KNbO₃/Sr₀.₅Pb₀.₅HfO₃ interface, strained to Ba₀.₅Pb₀.₅SnO₃ (001) by an ML model of a dielectric-dependent hybrid + spin-orbit coupling (remark: this method failed a lab check) => conduction-band edge of Sr₀.₅Pb₀.₅HfO₃ above that of KNbO₃ 2.08 eV